| crystal | theory | remark | E-modulus [GPa] |
|---|---|---|---|
| a-In₂O₃-Y₂O₃ (26 mol% Y₂O₃, balance In₂O₃) | ML-r2SCAN+rVV10 | a learned potential made the glass | 108 |
| a-As₃₇S₂₈Te₂₄Ge₁₁ | ML-r2SCAN+rVV10 | a learned potential made the glass | 19 |
| Fe₅₇B₂₁P₁₁Al₁₁ metallic glass | ML-r²SCAN | a learned potential made the glass; the modulus is about 15% above a fully relaxed glass's | 172 |
| amorphous B50Bi25Y25 oxynitride with 30% N | ML-r2SCAN+rVV10 | a learned potential made the glass | 68 |
| a-Al₂O₃-K₂O-P₂O₅-WO₃ (20.6 mol% K₂O, 13.1 mol% P₂O₅ and 13.1 mol% WO₃, balance Al₂O₃) | ML-r2SCAN+rVV10 | a learned potential made the glass | 57 |
| a-Al₀.₆₆Zr₀.₁₉Hf₀.₁₅O₀.₆₇N₀.₆₇ | ML-r2SCAN+rVV10 | a learned potential made the glass | 171 |
| Fe₅₁Si₃₁Cr₁₈ metallic glass | ML-r²SCAN | a learned potential made the glass; the modulus is about 15% above a fully relaxed glass's | 161 |
| a-Se₄₉Ge₃₂Sb₁₀Te₉ | ML-r2SCAN+rVV10 | a learned potential made the glass | 22 |
| a-B₂O₃-HfO₂ (39.9 mol% B₂O₃, balance HfO₂) | ML-r2SCAN+rVV10 | a learned potential made the glass | 87 |
| Fe₅₈Co₂₅Zr₁₃Ga₄ metallic glass | ML-r²SCAN | a learned potential made the glass; the modulus is about 15% above a fully relaxed glass's | 133 |
| amorphous Nb₂O₅/Al₂O₃-doped La₂O₃ (14 mol% Nb₂O₅ and 5 mol% Al₂O₃) | ML-r2SCAN+rVV10 | a learned potential made the glass | 81 |
| amorphous B60N26Hf14 at 2.632 g/cm³ | ML-r2SCAN+rVV10 | a learned potential made the glass | 318 |
| amorphous Si54Mg38Al8 oxide | ML-r2SCAN+rVV10 | a learned potential made the glass | 91 |
| amorphous Al32Si29B23Zr16 oxynitride with 33% N | ML-r2SCAN+rVV10 | a learned potential made the glass | 126 |
| amorphous Al₂O₃/La₂O₃-doped TiO₂ (13.3 mol% Al₂O₃ and 7.2 mol% La₂O₃) | ML-r2SCAN+rVV10 | a learned potential made the glass | 123 |
| a-HfO₂-La₂O₃-Ta₂O₅-Nb₂O₅ (21.2 mol% La₂O₃, 11 mol% Ta₂O₅ and 4.8 mol% Nb₂O₅, balance HfO₂) | ML-r2SCAN+rVV10 | a learned potential made the glass | 108 |
| amorphous Fe36Ni30B34 | ML-r²SCAN | a learned potential made the glass; the modulus is about 15% above a fully relaxed glass's | 186 |
| amorphous Y65Pd19Ga16 oxide | ML-r2SCAN+rVV10 | a learned potential made the glass | 107 |
| a-SnO₂-ZnO-HfO₂ (18 mol% ZnO and 13 mol% HfO₂, balance SnO₂) | ML-r2SCAN+rVV10 | a learned potential made the glass | 127 |
| amorphous La39Hf33Zr28 oxynitride with 40% N | ML-r2SCAN+rVV10 | a learned potential made the glass | 109 |
| a-Sc₀.₃₆Hf₀.₃₆Sn₀.₂₈O₁.₁₃N₀.₄₆ | ML-r2SCAN+rVV10 | a learned potential made the glass | 141 |
| a-Ta₂O₅-ZrO₂-GeO₂ (25 mol% ZrO₂ and 8.3 mol% GeO₂, balance Ta₂O₅) | ML-r2SCAN+rVV10 | a learned potential made the glass | 95 |
| Co₆₆Nb₁₆B₁₁Fe₇ metallic glass | ML-r²SCAN | a learned potential made the glass; the modulus is about 15% above a fully relaxed glass's | 166 |
| amorphous TiO₂/La₂O₃-doped Ta₂O₅ (13.1 mol% TiO₂ and 6.5 mol% La₂O₃) | ML-r2SCAN+rVV10 | a learned potential made the glass | 90 |
| amorphous Mo62B21Ti12W5 | ML-r²SCAN | a learned potential made the glass; the modulus is about 15% above a fully relaxed glass's | 201 |
| amorphous Hf51Y27Zr22 oxide | ML-r2SCAN+rVV10 | a learned potential made the glass | 137 |
| amorphous Zr44Ta28Hf28 oxide | ML-r2SCAN+rVV10 | a learned potential made the glass | 128 |
| W₄₃C₂₅Cu₁₉Ti₁₃ metallic glass | ML-r²SCAN | a learned potential made the glass; the modulus is about 15% above a fully relaxed glass's | 190 |
| amorphous Lu₂O₃/Al₂O₃-doped WO₃ (17.8 mol% Lu₂O₃ and 4.9 mol% Al₂O₃) | ML-r2SCAN+rVV10 | a learned potential made the glass | 49 |
| a-SiO₂-HfO₂-BaO-Sc₂O₃ (24.7 mol% HfO₂, 14.4 mol% BaO and 3.1 mol% Sc₂O₃, balance SiO₂) | ML-r2SCAN+rVV10 | a learned potential made the glass | 73 |
| Ti₇₉Si₁₂Y₉ metallic glass | ML-r²SCAN | a learned potential made the glass; the modulus is about 15% above a fully relaxed glass's | 95 |
| Hf₅₇P₃₄Ca₉ metallic glass (2.681 g/cm3) | ML-r2SCAN+rVV10 | a learned potential made the glass | 139 |